Surrogate-model predictions

Formula	Method	Remark	Work of separation [J/m²]
NiSi(011) [Pnma] grown on YCu5(10-10) [P6/mmm]	surrogate r²SCAN+rVV10	-	3.02
P41212 Ti5Si4(101) on P42/mnm TaO2(110)	surrogate r²SCAN+rVV10	-	2.43
P3121 GeO2(10-11) on Fm-3m LiI(110)	surrogate r²SCAN+rVV10	-	0.9
Bi(0001)/Sr2TiO4(001) (K2NiF4 type)	surrogate r²SCAN+rVV10	this method failed a lab check: a work of adhesion's change between two substrates	0.36
RuAl(110)/BaF2(110) (fluorite type)	surrogate r²SCAN+rVV10	this method failed a lab check: a work of adhesion's change between two substrates	0.41
ZrO2(111) [Fm-3m] grown on Y6WO12(01-12) [R-3]	surrogate r²SCAN+rVV10	-	1.5
TiN(001) on TaC(001) (rock salt structure)	surrogate r²SCAN+rVV10	this method has passed no lab check, and failed one on pairs that react	1.3
I41/amd ScVO4(100) on R-3m CuRhO2(10-14)	surrogate r²SCAN+rVV10	-	0.92
NbRh3(111) [Pm-3m] grown on AlInN2(010) [Pmc2_1] [wurtzite (10-10)]	surrogate r²SCAN+rVV10	this method failed a lab check: work of separation	2.91
Ni2Ge(101) [Pnma] grown on PbI2(0001) [P6_3mc]	surrogate r²SCAN+rVV10	this method failed a lab check: work of separation	0.45
Al3Sc(111) on Sr-ended SrVO3(001) (cubic perovskite structure)	surrogate r²SCAN+rVV10	this method has passed no lab check, and failed one on pairs that react	0.91
WN(0001) [P-6m2] grown on SiSe2(110) [Ibam]	surrogate r²SCAN+rVV10	this method failed a lab check: work of separation	1.03
MnPt(110) [P4/mmm] grown on PbTiO3(110) [Pm-3m]	surrogate r²SCAN+rVV10	this method failed a lab check: work of separation	1.71
Ni2Ge(001) [Pnma] grown on MoO2(101) [P4_2/mnm]	surrogate r²SCAN+rVV10	-	2.34
P4/mmm Ba2Nb5O9(001) on I4/mmm Ca4As2O(001)	surrogate r²SCAN+rVV10	this method failed a lab check: work of separation	0.93
ThP(100) [Fm-3m] grown on Zr2Ni(211) [I4/mcm]	surrogate r²SCAN+rVV10	-	2.46